Crystal; Symmetry; Case; Functional; Surface energy σ [J/m2]
cubic PdGa4; Im-3m, no. 229; (310) surface plane; ML-r²SCAN; 0.8
Ti3AuN; Cmcm; (100) surface; ML-r²SCAN; 2.3